Rough figures, taken from calculations and perturbed at random.

For reference, the approximate PBE0 binding energy of the complex ((Hf_Zr-v_Zr)⁻¹ from Hf_Zr⁰ + v_Zr⁻¹, positive = bound) for a complex of substitutional Hf on the Zr site and a missing Zr atom in monoclinic ZrO2 (remark: the host may rearrange around Hf_Zr–v_Zr(-1); Hf_Zr–v_Zr can rearrange into a lower defect; the host may rearrange around v_Zr(-1); v_Zr can rearrange into a lower defect) is about 0.00 eV.
Here the migration barrier for 3D diffusion for Hf diffusing interstitially in ZnTe (q = +2) is given by approximate r2SCAN meta-GGA as 1.21 eV.
Here the barrier height for electrons going from GaAs0.9375P0.0625 to GaAs0.625P0.375 for the junction between GaAs1−xPx (x = 0.0625) and GaAs1−xPx (x = 0.375), (001) orientation, at the in-plane lattice constant of GaAs is given by approximate HSE06 with spin–orbit coupling as about 0.2 eV.
According to approximate r2SCAN with HSE06 band edges, the hole barrier height for a CuTe/AlGaN2(0001) Schottky junction (remark: this method failed its lab check) equals 2.72 eV.
For a system consisting of Fe diffusing interstitially in α-quartz GeO2 (P3121, q = +2, unpaired electrons: 4), the approximate r2SCAN meta-GGA energy barrier for migration along [0 0 1] is 0.4 eV.
The entry for Al-vacancy-assisted migration of Al-site Hf in θ-Al2O3 (C2/m, q = -2) records the approximate r2SCAN meta-GGA upper-bound estimate of the (1 0 0) in-plane migration energy barrier as 3.09 eV.
With approximate HSE06 hybrid DFT, the (0/-1) charge transition level above the VBM for La on Zr's site in ZrSiO4 (I41/amd) is 0.98 eV.
The approximate HSE06 hybrid DFT functional places the (+1/0) charge transition level above the VBM for N on P's site next to Si on In's site in zinc-blende InP (F-43m) (remark: at or just beyond a band edge in HSE06) at about 0.92 eV.
Turning to B migration by the interstitial mechanism in GeO2 (P42/mnm, rutile, charge +3), the approximate r2SCAN meta-GGA energy barrier for migration along [0 0 1] amounts to 0.7 eV.
For the ΔE_seg (In0.5Ga0.5As bulk → interface) for the In0.5Al0.5As/In0.5Ga0.5As(001) heterostructure with an interfacial As atom replaced by Sb (1.44×10¹⁴ cm⁻²), the approximate HSE06 hybrid DFT value is about 0.04 eV.
Modelling an oxygen divacancy in rhombohedral perovskite LaAlO3 with approximate HSE06 hybrid DFT, one finds that the binding energy of the complex (neutral defects, positive = bound) is 0.31 eV.
Turning to the junction between Zn0.8125Cd0.0625Mg0.125S0.0625Se0.9375 and MgS, (001) orientation, at the in-plane lattice constant of MgS, the approximate HSE06 with spin–orbit coupling barrier height for holes going from Zn0.8125Cd0.0625Mg0.125S0.0625Se0.9375 to MgS amounts to 1.52 eV.
